Machine-learning estimates for real and hypothetical materials (not simulated directly).

| Compound | Space group | Theory | Remark | Result |
|---|---|---|---|---|
| SrBiVO5 | P1, #1 | ML-r2SCAN+rVV10 | - | average electron effective mass 3.1 mₑ |
| Ba0.5Pb0.5Ti0.5Ge0.5O3/PbSnO3 on BiScO3(001) | - | an ML model of a dielectric-dependent hybrid + spin-orbit coupling | this method failed a lab check | valence-band edge of Ba0.5Pb0.5Ti0.5Ge0.5O3 above that of PbSnO3 0.00 eV |
| Ba4SrNb3O12 | Im-3m, #229 | ML-HSE06 | - | predicted band-gap energy 0.00 eV |
| NaZnTiTaO6 | Pc, #7 | ML-r2SCANh | - | clamped-ion dielectric permittivity ε(∞) 4.81 |
| Ca8(OH)14Te·H2O | P1, #1 | ML-r2SCAN+rVV10 | - | average electron effective mass 0.63 mₑ |
| Imma NiFe2O4(011) [spinel (111)] on P-4m2 AlInAs2(100) [zincblende (110)] | - | ML-r2SCAN+rVV10 with HSE06 band edges | - | valence-band edge of NiFe2O4 above that of AlInAs2 -1.27 eV |
| Zn2FeNi2P2O13 | P1, #1 | ML-HSE06 | - | predicted band-gap energy 0.99 eV |
| glassy ZnO–In2O3–SiO2 (90.2 mol% ZnO, 3.6 mol% In2O3, 6.2 mol% SiO2) | - | ML-r2SCAN+rVV10 | a learned potential made the glass | ΔE_f -1.68 eV per atom |
| Li15Au4 | I-43d, #220 | ML-r²SCAN | - | ω_p 3.25 eV |
| YPdPtGa | P-3m1, #164 | ML-r²SCAN | - | predicted band-gap energy 0.00 eV |
| Sc2Zn6Cd3C9N20 | F222, #22 | ML-PBEsol | - | G 26.0 GPa |
| interface between crystalline Mo3WN4 and amorphous Al2O3, with 7 interfacial O atoms per nm² | - | ML-r²SCAN | a learned potential made the glass; this method failed a lab check | effective work function of the metal on the dielectric 5.78 eV |